Tc₂CrCa₂O₁₂ (#15)
functional: ML-r2SCAN
AU: 1.08

Yb2Pt2As (P4/mbm)
functional: ML-r2SCAN
average interband contribution to Im(ε) in the 800–2500 nm range: 37.9